Properties predicted by machine learning for materials that may not exist.

[ML-r²SCAN+rVV10] K2La2Te3S (P3m1): c-axis electron effective mass = 1.10 m₀